Task: estimate the ML-HSE06 hybrid DFT result for BaSr3Sc4Au8Se16 (space group P21/c, #14).
Answer: estimated band gap 1.60 eV